# Values estimated by a neural network for real and hypothetical materials (not first-principles results)

Calculations on rhombohedral Ga₇Te₁₀(011̄2)/InSe(0001) [P6₃/mmc] with ML-r²SCAN+rVV10 with HSE06 band edges yield a valence offset (film less substrate) of 0.5 eV.
Calculations on cubic BaSnO₃(100)/cubic Si(100), fit 2 with ML-r²SCAN+rVV10 with HSE06 band edges yield a valence offset (film less substrate) of -2.7 eV.
With ML-r²SCAN+rVV10 with HSE06 band edges, we obtain for orthorhombic BaZnF₄(110)/rhombohedral ScCl₃(0001) a valence offset (film less substrate) of 0.4 eV.
With ML-r²SCAN+rVV10 with HSE06 band edges, we obtain for cubic AlAs(110)/monoclinic Nb₂O₅(111) a valence offset (film less substrate) of 3.1 eV.
Calculations on cubic Li₂Te(111)/orthorhombic SrSi₆N₈(010) with ML-r²SCAN+rVV10 with HSE06 band edges yield a valence offset (film less substrate) of 0.6 eV.
Calculations on tetragonal Zn₃P₂(101)/tetragonal GeO₂(101), fit 2 with ML-r²SCAN+rVV10 with HSE06 band edges yield a valence offset (film less substrate) of 3.2 eV.
Calculations on orthorhombic GdAlO₃(100)/monoclinic La₂Si₂O₇(011) with ML-r²SCAN+rVV10 with HSE06 band edges (remark: 4f levels left out) yield a valence offset (film less substrate) of -0.3 eV.
With ML-r²SCAN+rVV10 with HSE06 band edges, we obtain for rhombohedral GeTe(112̄0)/rhombohedral NaTmS₂(101̄4) (remark: 4f levels left out) a valence offset (film less substrate) of 1.7 eV.